Surrogate-model predictions

crystal; method; remark; work of separation [J/m²]
R-3 ZnPdF6(01-12) on Fm-3m ZrO2(110); ML-estimated r2SCAN+rVV10; -; 1.02
P-3m1 PtSe2(0001) on Pm-3m Na3OCl(100); ML-estimated r2SCAN+rVV10; this method failed a lab check: work of separation; 0.49
film of Pnma Cr3C2(001) on P42/mnm TaO2(110); ML-estimated r2SCAN+rVV10; -; 2.61
Cmcm NiB(110) on P4/mmm Ba2Nb5O9(001); ML-estimated r2SCAN+rVV10; -; 1.7